Machine-learning estimates, not calculations

Q: What does ML-predicted r2SCAN+rVV10 give for the Sc3InN(100) [Pm-3m]/SiO2(10-11) [P3221] interface (remark: this method failed a lab check: work of separation)?
A: The ideal work of separation (W_sep) is 2.97 J m-2.

Task: estimate the ML-predicted r2SCAN+rVV10 result for the Mg(10-10) [P63/mmc]/LaRu2(100) [Fd-3m] interface.
Answer: ideal work of separation (W_sep) 2.45 J m-2

Q: What does ML-predicted r2SCAN+rVV10 give for the La2O2S(01-11) [P-3m1]/RbTmS2(10-11) [R-3m] interface?
A: The ideal work of separation (W_sep) is 0.87 J m-2.

Q: What does ML-predicted r2SCAN+rVV10 give for P63/mmc Zr(0001) on P63mc AlN(0001)B (remark: this method failed a lab check: work of separation)?
A: The ideal work of separation (W_sep) is 3.97 J m-2.

Task: estimate the ML-predicted r2SCAN+rVV10 result for the AlSb(110) [F-43m]/Cu3TaTe4(110) [P-43m] interface.
Answer: ideal work of separation (W_sep) 0.67 J m-2

Task: estimate the ML-predicted r2SCAN+rVV10 result for the InBi(001) [P4/nmm]/Mo2N(001) [I41/amd] interface.
Answer: ideal work of separation (W_sep) 1.64 J m-2

Q: What does ML-predicted r2SCAN+rVV10 give for the Cu3Al(100) [Pmmn]/TiGe2(010) [Fddd] interface?
A: The ideal work of separation (W_sep) is 2.33 J m-2.

Task: estimate the ML-predicted r2SCAN+rVV10 result for the RbHoO2(0001) [R-3m]/Pd3P2S8(0001) [P-3m1] interface.
Answer: ideal work of separation (W_sep) 0.56 J m-2

Task: estimate the ML-predicted r2SCAN+rVV10 result for the Cu6Sn5(100) [C2/c]/MgCu2(110) [Fd-3m] interface.
Answer: ideal work of separation (W_sep) 2.45 J m-2

Q: What does ML-predicted r2SCAN+rVV10 give for the Nb3Te(110) [Pm-3n]/Si(110) [Fd-3m] interface (remark: this method failed a lab check: work of separation)?
A: The ideal work of separation (W_sep) is 4.77 J m-2.

Q: What does ML-predicted r2SCAN+rVV10 give for the Ga(111) [Cmce]/IrO2(110) [P42/mnm] interface?
A: The ideal work of separation (W_sep) is 2.67 J m-2.

Task: estimate the ML-predicted r2SCAN+rVV10 result for the Cu3Al(100) [Pmmn]/TaN(10-10) [P-62m] interface.
Answer: ideal work of separation (W_sep) 3.32 J m-2

Q: What does ML-predicted r2SCAN+rVV10 give for Ti-terminated Ti3SiC2(0001) with a Be(0001) overlayer (remark: this method has passed no lab check, and failed one on pairs that react)?
A: The separation work is 4.3 J m-2.

Q: What does ML-predicted r2SCAN+rVV10 give for the BaTiO3(11-20) [R3m]/Ba2ZrO4(001) [I4/mmm] interface?
A: The ideal work of separation (W_sep) is 0.63 J m-2.

Task: estimate the ML-predicted r2SCAN+rVV10 result for I-42d SiO2(001) on Fm-3m RbBr(100).
Answer: ideal work of separation (W_sep) 1.03 J m-2

Task: estimate the ML-predicted r2SCAN+rVV10 result for B-terminated Ta2B(001) with a Sc(0001) overlayer (remark: this method has passed no lab check, and failed one on pairs that react).
Answer: separation work 3.9 J m-2

Task: estimate the ML-predicted r2SCAN+rVV10 result for Cmcm Al2TiO5(010) on Fd-3m Ge(111).
Answer: ideal work of separation (W_sep) 1.18 J m-2

Task: estimate the ML-predicted r2SCAN+rVV10 result for the RbO(011) [Immm]/SnWO4(010) [Pnna] interface.
Answer: ideal work of separation (W_sep) 0.36 J m-2

Task: estimate the ML-predicted r2SCAN+rVV10 result for the GeO2(10-11) [P3121]/MgWO4(010) [P2/c] interface.
Answer: ideal work of separation (W_sep) 0.8 J m-2

Q: What does ML-predicted r2SCAN+rVV10 give for Fm-3m Co2MnSi(110) on Pnna BiTaO4(010) (remark: this method failed a lab check: work of separation)?
A: The ideal work of separation (W_sep) is 0.74 J m-2.

Task: estimate the ML-predicted r2SCAN+rVV10 result for Pnnm CuSe2(010) on P4/mbm KAlF4(102) (remark: this method failed a lab check: work of separation).
Answer: ideal work of separation (W_sep) 0.23 J m-2

Task: estimate the ML-predicted r2SCAN+rVV10 result for La(111) on Ti-ended Ti2SnC(0001) (211 MAX structure) (remark: this method has passed no lab check, and failed one on pairs that react).
Answer: separation work 2.68 J m-2

Task: estimate the ML-predicted r2SCAN+rVV10 result for the Y5Ge3(10-10) [P63/mcm]/BaBiO3(10-1) [C2/m] interface (remark: this method failed a lab check: work of separation).
Answer: ideal work of separation (W_sep) 4.57 J m-2

Q: What does ML-predicted r2SCAN+rVV10 give for the ZrH2(112) [I4/mmm]/HfB12(100) [Fm-3m] interface?
A: The ideal work of separation (W_sep) is 3.37 J m-2.

Q: What does ML-predicted r2SCAN+rVV10 give for the InSe(0001) [R3m]/NaYS2(0001) [R-3m] interface?
A: The ideal work of separation (W_sep) is 0.29 J m-2.

Q: What does ML-predicted r2SCAN+rVV10 give for the Au(111) [Fm-3m]/Y2BiO2(001) [I4/mmm] interface?
A: The ideal work of separation (W_sep) is 3.05 J m-2.

Task: estimate the ML-predicted r2SCAN+rVV10 result for the HoHg(111) [Pm-3m]/AlTi4N3(0001) [P63/mmc] interface.
Answer: ideal work of separation (W_sep) 3.14 J m-2

Task: estimate the ML-predicted r2SCAN+rVV10 result for the Ir(111) [Fm-3m]/TiSb2(101) [I4/mcm] interface.
Answer: ideal work of separation (W_sep) 3.41 J m-2

Task: estimate the ML-predicted r2SCAN+rVV10 result for the BaWO4(101) [I41/a]/Ca3V2O8(100) [C2/m] interface.
Answer: ideal work of separation (W_sep) 0.99 J m-2

Q: What does ML-predicted r2SCAN+rVV10 give for the V5Si3(110) [I4/mcm]/PtSn2(110) [Fm-3m] interface?
A: The ideal work of separation (W_sep) is 2.66 J m-2.

Q: What does ML-predicted r2SCAN+rVV10 give for Fm-3m Ag(100) on P63/mmc MgMoN2(0001) (remark: this method failed a lab check: work of separation)?
A: The ideal work of separation (W_sep) is 1.82 J m-2.

Task: estimate the ML-predicted r2SCAN+rVV10 result for the Re(10-11) [P63/mmc]/AcCl3(10-10) [P63/m] interface (remark: this method failed a lab check: work of separation).
Answer: ideal work of separation (W_sep) 0.76 J m-2